Properties predicted by machine learning for materials that may not exist (not simulated directly)

K2MnAs2O7 (space group P-421m) was studied in ML-r2SCAN+U and HSE06, where its largest thickness coupling k2 equals 0.08 %.
PdHfO4 (space group C2/m) was studied in ML-r²SCAN, where its electron density of states mass equals 2.54 m_e.